Predictions of a model fitted to DFT (not simulated directly)

amorphous Ge14Se36Nb50
functional: ML-r2SCAN with HSE06's shift
remark: a learned potential made the glass; this method failed a lab check
predicted Tauc gap: 2.28 eV

amorphous 77.9ZrO2–16.8SiO2–5.3La2O3 (mol%)
functional: ML-r2SCAN with HSE06's shift
remark: a learned potential made the glass; this method failed a lab check
predicted Tauc gap: 5.26 eV

amorphous Al0.89Hf0.06Zr0.05O1.018N0.358
functional: ML-r2SCAN with HSE06's shift
remark: a learned potential made the glass; this method failed a lab check
predicted Tauc gap: 4.50 eV

amorphous 75GeO2–25TiO2 (mol%)
functional: ML-r2SCAN with HSE06's shift
remark: a learned potential made the glass; this method failed a lab check
predicted Tauc gap: 4.84 eV

amorphous 29.8K2O–58.2SiO2–12.1P2O5 (mol%)
functional: ML-r2SCAN with HSE06's shift
remark: a learned potential made the glass; this method failed a lab check
predicted Tauc gap: 6.20 eV

amorphous Hf0.88Al0.12O1.34N0.4
functional: ML-r2SCAN with HSE06's shift
remark: a learned potential made the glass; this method failed a lab check
predicted Tauc gap: 3.91 eV

amorphous As25Nb18Se19Te38
functional: ML-r2SCAN with HSE06's shift
remark: a learned potential made the glass; this method failed a lab check
predicted Tauc gap: 1.04 eV

amorphous 37.9Y2O3–62.1TiO2 (mol%)
functional: ML-r2SCAN with HSE06's shift
remark: a learned potential made the glass; this method failed a lab check
predicted Tauc gap: 4.44 eV

amorphous 59.8SiO2–14.9Al2O3–13.8BaO–11.5HfO2 (mol%)
functional: ML-r2SCAN with HSE06's shift
remark: a learned potential made the glass; this method failed a lab check
predicted Tauc gap: 6.38 eV

amorphous As63Sn7Hf30
functional: ML-r2SCAN with HSE06's shift
remark: a learned potential made the glass; this method failed a lab check
predicted Tauc gap: 1.78 eV

amorphous Ge27Se37In36
functional: ML-r2SCAN with HSE06's shift
remark: a learned potential made the glass; this method failed a lab check
predicted Tauc gap: 0.42 eV

amorphous Si57Sn4Te39
functional: ML-r2SCAN with HSE06's shift
remark: a learned potential made the glass; this method failed a lab check
predicted Tauc gap: 0.93 eV